# Values estimated by a neural network

formula & space group & system & method & remark & result \\
\hline
CrTlCs2Br8 & #65 & - & ML-r2SCAN+U & - & predicted band gap 0.85 eV \\
Al(001) on Ta2C(01−12) (anti-CdI2 structure) & - & - & ML-r2SCAN+rVV10 & this method failed a lab check & work of separation 3.42 J/m² \\
AlGaCa2S5 & #13 & - & ML-DFT-r2SCAN & - & electronic permittivity 5.08 \\
Pt2CuHf2(310) surface & #127 & - & ML-DFT-r2SCAN & - & work function 4.10 eV \\
PtAu2Ba & #63 & neutral V_Ba defect, Ba-rich & ML-DFT-r2SCAN & - & defect formation energy 3.87 eV \\
RhSbN & #14 & V_N defect & ML-DFT-HSE06 & further charges may be stable & transition level above valence band (0/-1) 0.35 eV \\
Zr7Ca2O16 & #148 & vacancy-mediated Ca self-diffusion, ion charge: 2, path: the easiest & ML-HSE06 on a learned potential's paths & - & migration barrier 1.30 eV \\
Tc in Cu at 650 K & - & - & ML-DFT-r2SCAN & - & free energy of segregation to grain boundaries -0.30 eV \\
TaN(110)/MoS2 monolayer junction & - & - & ML-r2SCAN+rVV10 with HSE06 band edges & this method failed a lab check & electron barrier 0.54 eV \\
Hf4SiC2Sb & #164 & - & ML-DFT-r2SCAN & - & plasma frequency 4.70 eV \\
TiN4Ga5(001) surface & #129 & - & ML-RPBE & - & adsorption energy of CO by RPBE -0.25 eV \\
HoNiFe2 & Cmcm & - & ML-DFT-r2SCAN & - & energy of formation -0.14 eV/atom \\